Machine-learning estimates for materials that may not exist (not first-principles results):

Tl6TeI4 (space group P4/mnc) was studied in ML-r²SCAN and r²SCAN+rVV10, where its ionic dielectric constant equals 12.1. Within ML-r²SCAN and r²SCAN+rVV10, Na3SbS4 (space group P-1) is found to have an ionic dielectric constant of 6.1. Gd2W3O12 (space group P213, cubic) was studied in ML-r2SCAN, where its ionic dielectric constant equals 3.83. Within ML-r²SCAN and r²SCAN+rVV10, Mg(IO3)2 (space group P21, monoclinic) is found to have an ionic dielectric constant of 3.24. Mg2CdZn2S5 (space group I-4m2, tetragonal) was studied in ML-r2SCAN, where its ionic dielectric constant equals 3.05. Within ML-r2SCAN, SeO3 (space group P63/m, hexagonal) is found to have an ionic dielectric constant of 2.77. Cs2CrO4 (space group C2/m, monoclinic) was studied in ML-r²SCAN+U and HSE06, where its ionic dielectric constant equals 3.85. In4Ti3O12 (space group P-1, triclinic) was studied in ML-r2SCAN, where its ionic dielectric constant equals 26.1. CuCo2O4 (space group P63/m) was studied in ML-r2SCAN, where its ionic dielectric constant equals 2.96. ZnGa2GeP4 (space group I-42m, tetragonal) was studied in ML-r2SCAN, where its ionic dielectric constant equals 1.87. Within ML-r²SCAN+U and HSE06, LiYVO4 (space group P-421m, tetragonal) is found to have an ionic dielectric constant of 13.0. Zn2HgCdS4 (space group I-42m, tetragonal) was studied in ML-r2SCAN, where its ionic dielectric constant equals 4.9. Within ML-r²SCAN and r²SCAN+rVV10, Sr2LaAlTe5 (space group P-1) is found to have an ionic dielectric constant of 7.0. CuIn2SbO8 (space group C2/c, monoclinic) was studied in ML-r2SCAN, where its ionic dielectric constant equals 9.4. Ba3ZnS4 (space group P-43m, cubic) was studied in ML-r²SCAN and r²SCAN+rVV10, where its ionic dielectric constant equals 6.6. Within ML-r²SCAN+U and HSE06, Sr2FeNbO6 (space group P2/c) is found to have an ionic dielectric constant of 43.7. Within ML-r²SCAN+U and HSE06, MgMn3MoO8 (space group Cm, monoclinic) is found to have an ionic dielectric constant of 9.0. SbPO4 (space group P-1, triclinic) was studied in ML-r2SCAN, where its ionic dielectric constant equals 14.0. LaNbTeO6 (space group C2/c) was studied in ML-r²SCAN+U and HSE06, where its ionic dielectric constant equals 19.2. Ba3WO6 (space group P21/c, monoclinic) was studied in ML-r2SCAN, where its ionic dielectric constant equals 23.3. Within ML-r2SCAN, KRbSbAsO4 (space group P-1, triclinic) is found to have an ionic dielectric constant of 4.9. Within ML-r2SCAN, Ag2Cd2TiS4 (space group I-42m) is found to have an ionic dielectric constant of 4.06. Within ML-r2SCAN, Ba2Ca3In5Ga5S20 (space group Cc, monoclinic) is found to have an ionic dielectric constant of 7.6. Within ML-r²SCAN+U and HSE06, Ho2NiB4O10 (space group P21/c, monoclinic) is found to have an ionic dielectric constant of 6.3. Sr2Ba(BO3)2 (space group C2/m) was studied in ML-r²SCAN+U and HSE06, where its ionic dielectric constant equals 8.0. Within ML-r2SCAN, BaNd2PdO5 (space group P4/mbm, tetragonal) is found to have an ionic dielectric constant of 19.0. Within ML-PBEsol+U, BiMoO4 (space group C2/c, monoclinic) is found to have an ionic dielectric constant of 55. Within ML-r2SCAN, CsClO4 (space group Pnma, orthorhombic) is found to have an ionic dielectric constant of 3.21. La2GdScO6 (space group P21, monoclinic) was studied in ML-r2SCAN, where its ionic dielectric constant equals 24.2. Within ML-r2SCAN, TlLiSe (space group Pnma, orthorhombic) is found to have an ionic dielectric constant of 25.8. Within ML-r2SCAN, FeRuTe4 (space group P2/m, monoclinic) is found to have an ionic dielectric constant of 7.0. YCrIrO6 (space group P-31c, trigonal) was studied in ML-r²SCAN+U and HSE06, where its ionic dielectric constant equals 13.9.